an ML model of the study of a defect (r2SCAN, against HSE06's band edges, with one trapped carrier's self-interaction removed) predicts that K at the Ba position in Ba3PtZrSe6 in Cc, No. 9 (remark: further charges may be stable) has an energy of formation of the defect with the Fermi energy at the gap centre, in the growth limit that favours it of 0.0 eV.
ML-r2SCAN+U predicts that K3Cr3TiO8 in R-3m, No. 166 (at a temperature of 300 K) has an isotopically pure lattice thermal conductivity of 10 W/m-K.
ML-DFT-r2SCAN predicts that the (2-10) surface of Ag13Ga2 in P-1 has an electron work function of 4.5 eV.
ML-r2SCAN+rVV10 gives single-layer GaS/Pd(111) an unrelaxed work of separation W_sep of 1.2 J/m^2.
ML-DFT-r2SCAN gives melt-quenched amorphous Si0.4Sr0.37Sc0.23O0.888N0.418 (remark: a learned potential made the glass) a predicted bandgap with tail states of 2.9 eV.
ML-r2SCAN with HSE06 band edges gives Al on Ge's site in Ge2SiO6 in C2/c (remark: further charges may be stable) a (0/-) level relative to the valence band maximum of 2.3 eV.
ML-r2SCAN+rVV10 with HSE06 band edges predicts that a hexagonal Cr2AlC(0001)/orthorhombic antiperovskite Sr3SiO(010) Schottky contact (remark: this method failed a lab check) has a Schottky barrier Φn of 0.9 eV.
ML-r2SCAN+rVV10 predicts that melt-quenched amorphous Si95N5 (2.618 g/cc) (remark: a learned potential made the glass) has an energy of formation ΔEf of 0.2 eV/atom.
ML-DFT-r2SCAN gives Hf2GeSb3 in P-4m2, No. 115 a shear elastic modulus of 57 GPa.
an ML model of a learned potential gives melt-quenched amorphous Si0.71Al0.21Sc0.08O1.54N0.21 a specific mass of 2.5 g cm⁻³.
ML-DFT-r2SCAN gives amorphous Ge18Se73Te9 (remark: a learned potential made the glass) an ε(0) of 9.
ML-DFT-PBEsol gives ScHfGe4 in Fmmm a bulk resistivity at room temperature of 17 uOhm cm.
ML-DFT-r2SCAN gives the (1 1 -1) facet of W2Ti5Al13 in P2/c, No. 13 a surface energy per unit area of 1.8 J/m^2.
an ML model of a learned potential predicts that amorphous Si47Mg44Ta6La3 oxide has a specific mass of 3.2 g cm⁻³.
ML-RPBE predicts that the (11-21) facet of Tb2Ga3Fe3Pb2 in P-62m, No. 189 has a RPBE adsorption energy of H of -0.6 eV.
ML-DFT-r2SCAN predicts that Nb2SbO7F in Cmmm, No. 65 has an incompressibility of 223 GPa.
ML-DFT-r2SCAN predicts that the (0 1 1) facet of Ni8O11 in Cc, No. 9 has a surface energy per unit area of 1.3 J/m^2.
an ML model of a learned potential gives melt-quenched amorphous 28.5Al2O3-50SrO-10.4Y2O3-11.1SiO2 (mol%) a specific mass of 3.8 g cm⁻³.
ML-HSE06+SOC predicts that the CdSe–Ga0.875Al0.125Sb heterointerface, coherently strained to (001)-oriented GaSb (remark: this method failed a lab check) has a conduction-band offset (Al0.125Ga0.875Sb minus CdSe) of 0.8 eV.
ML-r2SCAN with hybrid band edges predicts that amorphous TaYO4 on Ge (remark: a learned potential made the glass; this method failed a lab check) has a conduction-band offset ΔEc (TaYO4 relative to Ge) of 2.3 eV.
ML-RPBE predicts that the (10-13) facet of Ru6CuP4 in P-6m2, No. 187 has a RPBE adsorption energy of OOH of 3.0 eV.
ML-DFT-r2SCAN gives the (1 1 0) facet of MgZnTiO4 in Imma, No. 74 (from the bulk band edges) an IP of 6.1 eV.
ML-DFT-r2SCAN gives BaScCoTe4O12 in P-1, No. 2 an incompressibility of 44 GPa.
ML-DD-RSH-CAM predicts that Zn at the Al position in Y3Al5S12 in Ia-3d, No. 230 (remark: further charges may be stable) has a (+/0) level relative to the valence band maximum of 0.5 eV.
ML-DFT-r2SCAN gives LiBa2Zr3O6 in Fmmm a predicted energy gap of 0.0 eV.
ML-r2SCAN with HSE06 band edges predicts that a Se antisite on the Mg site in MgBe2Se3 in Cc, No. 9 (remark: further charges may be stable) has a (+/0) level relative to the valence band maximum of 0.8 eV.
ML-DFT-r2SCAN gives the AlGaN2(0001)/LaGa2 interface an interfacial energy per unit area (γ_int) of 1.2 J/m^2.
ML-DFT-HSE06 gives RaLa2Y2O7 in Cmcm, No. 63 an E_f of -3.4 eV/atom.
an ML model of the study of a defect (r2SCAN, against HSE06's band edges) predicts that the H interstitial in zirconia in Pbca, No. 61 (remark: further charges may be stable) has an energy of formation of the defect with the Fermi energy at the gap centre, in the growth limit that favours it of 0.8 eV.
ML-DFT-r2SCAN predicts that amorphous Ta76S24 oxide (remark: a learned potential made the glass) has a predicted bandgap with tail states of 3.5 eV.
ML-r2SCAN+rVV10 with HSE06 band edges predicts that a rock-salt LiF(100)/trigonal SrMg2As2(0001) stack has a valence-band offset (LiF minus SrMg2As2) of -6.5 eV.
ML-DFT-r2SCAN predicts that Pd5CuAg2 in P-6, No. 174 has a shear elastic modulus of 45 GPa.